Approximate values from a learned model for materials that may not exist (not calculations):

Q: What does ML-r2SCAN+U and HSE06 give for Cs2KNiF6 in I4/mmm?
A: The electronic permittivity is 2.3.

Q: What does ML-DFT (r2SCAN) give for triclinic TbAl4CuMo2O12 in P1?
A: The electronic permittivity by r2SCAN is 5.5.

Task: estimate the ML-hybrid DFT (HSE06) result for triclinic RbAlCO4 in P-1.
Answer: electronic permittivity 2.2

Q: What does ML-DFT (r2SCAN) give for triclinic Hf2MnGe3S4O5 in P1?
A: The electronic permittivity is 6.1.